Machine-learning estimates, not calculations

compound	symmetry	system	theory	remark	result
α-quartz GeO2	P3121	Se on O's site next to interstitial vanadium (V, which isn't a vacancy)	ML-HSE06	shallow levels aren't counted	(+/2+) charge transition level above the VBM 3.06 eV
α-Al2O3	R-3c	In on Al's site next to Nb on Al's site	surrogate HSE06	shallow levels aren't counted	(2−/−) charge transition level above the VBM 7.37 eV
ZnO (zinc monoxide)	-	(Cr_{i}–Ni_{i}) defect complex	ML-HSE06	shallow levels aren't counted	(3+/4+) charge transition level above the VBM 0.29 eV
3C-carborundum	F-43m, No. 216	(Pt_{C}–Ta_{C}) defect complex	surrogate HSE06	shallow levels aren't counted	(0/+) charge transition level above the VBM 1.51 eV
β-trisilicon tetranitride	P63/m, No. 176	(C_{Si}–Cd_{Si}) defect complex	surrogate HSE06	shallow levels aren't counted	(2−/−) charge transition level above the VBM 2 eV
HfSiO4	I41/amd	P on Si's site next to Sn on Hf's site	ML-predicted HSE06	shallow levels aren't counted	(5−/3−) charge transition level above the VBM 7.02 eV
2H-tungsten(IV) selenide	-	(Sb_{W}–Ta_{W}) defect complex	ML-HSE06	shallow levels aren't counted	(2−/−) charge transition level above the VBM 0.33 eV
monoclinic InGaZnO4 (indium gallium zinc oxide)	P2/m, No. 10	(K_{In}–Sr_{In}) defect complex, an ordered alloy	estimated HSE06	shallow levels aren't counted	(0/+) charge transition level above the VBM 0.35 eV